| crystal | symmetry | case | method | remark | valence band maximum below the vacuum level [eV] |
|---|---|---|---|---|---|
| CoCrO3 | R3c | (11-20) surface | ML-r²SCAN+rVV10 | - | 5.64 |
| SrSnTe2 | R-3m | (01-15) face | ML-r²SCAN+rVV10 | - | 4.32 |
| CsNbO3 | P63/mmc | (10-10) surface | ML-r²SCAN+rVV10 | - | 4.37 |
| BeGeN2 | Pna21 | (100) face | ML-r²SCAN | - | 5.73 |
| NaTiB2H24N8 | P21 | (10-1) face | ML-r²SCAN | - | 3.12 |
| ZnSc2S4 | Pnma | (010) face | ML-r²SCAN | - | 6.39 |
| PrIn2Te2BrO10 | P-1 | (1-11) face | ML-r²SCAN+rVV10 | 4f levels left out | 6.75 |
| MgAl2SnN4 | P-421c | (101) face | ML-r²SCAN | - | 5.00 |